| Formula | Space group | System | Theory | Remark | Result |
|---|---|---|---|---|---|
| PtSe₂ (0001) [P-3m1]/Bi₂TeSe₂ (0001) [R3m] | - | - | ML-r²SCAN+rVV10 with HSE06 band edges | this method failed a lab check | electron barrier -0.38 eV |
| ScAlZn₂W₂S₉ | P-1 | - | ML-r²SCAN | - | formation energy -1.08 eV per atom |
| amorphous Si64N36 at 2.854 g/cm³ | - | - | ML-r²SCAN | a learned potential made the glass | static dielectric constant 14.1 |
| Ba3Si2Po6 | Pa-3 | (111) surface | ML-r²SCAN | - | surface energy 0.27 J/m² |
| ZnMn₂UO₆ | R3 | (0001) slab | an ML model of the study of adsorption in HSE06 (starting from r²SCAN+rVV10's structures) | - | adsorption energy of CO by HSE06 -0.22 eV |
| Cr(110) on Si-ended RuSi(111) (caesium chloride structure) | - | - | ML-r²SCAN+rVV10 | this method failed a lab check | work of separation 3.82 J/m² |
| LaSi₂/AlGaN₂ (0001) stack | - | - | ML-r²SCAN | - | interface energy 0.73 J/m² |
| In0.375Ga0.625As/Zn0.375Cd0.625S on Al0.625Ga0.375As(001) | - | - | ML-HSE06 with spin–orbit coupling | this method failed a lab check | hole barrier from the first layer into the second 1.58 eV |
| CaAgBiS3 | P21/m | - | ML-HSE06 | - | electronic permittivity 7.60 |
| Y₅Sb₃ | P6₃/mcm | - | ML-r²SCAN+rVV10 | - | formation energy -1.12 eV per atom |
| Na₂PtO₂ (001) [Immm] on SiO₂ (001) [P4₁2₁2] | - | - | ML-r²SCAN+rVV10 with HSE06 band edges | - | valence offset (film less substrate) 4.02 eV |
| Na₄Y₃MoO₈ | P-1 | - | ML-r²SCAN+U | - | estimated band gap 3.27 eV |
| strontium ferrate(IV) | P2₁/c | (10-1) slab | ML-r²SCAN | - | work function 5.41 eV |
| a-SiTiOxNy (Si:Ti = 79:21, O:N = 94:6) | - | - | ML-r²SCAN with HSE06's shift | a learned potential made the glass; this method failed a lab check | estimated Tauc gap 4.47 eV |
| GaP (110) [F-43m] on Li₃P (10-11) [P6₃/mmc] | - | - | ML-r²SCAN+rVV10 with HSE06 band edges | - | valence offset (film less substrate) -0.26 eV |
| β-Ga₁.₇₅Al₀.₂₅O₃/β-Ga₂O₃ heterojunction (substrate: β-Al₀.₇₅Ga₁.₂₅O₃(001)) | - | - | an ML model of a dielectric-dependent hybrid with spin–orbit coupling | this method failed a lab check | electron barrier from the first layer into the second -0.20 eV |
| ScSn2 | I4/mmm | (112) surface | ML-r²SCAN | - | work function 3.99 eV |
| CaPd₂Sn₂ | I4/mmm | Sn_Pd–Pd_Sn double antisite, charge: 0 | ML-r²SCAN | - | energy to exchange two nearby atoms 1.28 eV |
| WCo4Ga | C2/m | (310) surface | ML-r²SCAN | - | work function 4.83 eV |
| EuTi₆WO₁₆ | P-6m2 | - | ML-r²SCAN | - | formation energy -3.17 eV per atom |
| AgYTe₂ (100) [P-42₁m]/ZnSe (100) [F-43m] interface | - | - | ML-r²SCAN+rVV10 | this method failed a lab check | work of separation 0.99 J/m² |
| W (100) [Im-3m]/V₂O₅ (001) [P2₁/m] | - | - | ML-r²SCAN+rVV10 with HSE06 band edges | this method failed a lab check | electron barrier 0.23 eV |
| a-In₀.₃₇Ga₀.₂₆Si₀.₂₄Zn₀.₁₃O₁.₅₅₅ | - | - | ML-r²SCAN+rVV10 | a learned potential made the glass | Young's modulus 95 GPa |
| Ta₇Zn₁₄SiPd₅ | Amm2 | (100) slab | ML-r²SCAN | - | work function 4.51 eV |
| GaAs/In0.5625Al0.25Ga0.1875P on GaP0.75Sb0.25(001) | - | - | ML-HSE06 with spin–orbit coupling | this method failed a lab check | electron barrier from the first layer into the second 0.22 eV |
| Ni₃Al₂Si | P-3m1 | V_Ni⁰, Ni-rich | ML-r²SCAN | - | formation energy 0.69 eV |
| a-Ta₀.₇₅Nb₀.₁₅La₀.₁O₂.₄ | - | - | ML-r²SCAN | a learned potential made the glass | static dielectric constant 20.0 |
| TlBr (100) [Pm-3m] on BN (110) [F-43m] | - | - | ML-r²SCAN+rVV10 with HSE06 band edges | - | valence offset (film less substrate) 2.87 eV |
| Ba₂CaTi₃Pd₆Sb₆ | Fdd2 | temperature: 300 | ML-r²SCAN | - | mean lattice thermal conductivity with one isotope of each element at 300 K by the Boltzmann equation in r2SCAN 1.45 W/(m K) |
| Pd (001)–K-terminated KMgF₃ (001) (cubic perovskite structure) interface | - | - | ML-r²SCAN+rVV10 with HSE06 band edges | - | electron barrier 5.69 eV |
| CaZnAsF | R-3m | at 300 K | ML-r²SCAN | - | isotopically pure lattice thermal conductivity 3.8 W/(m K) |
| Hf2Zr5B4N4 | R-3m | (11-26) surface | ML-r²SCAN | - | surface energy 2.55 J/m² |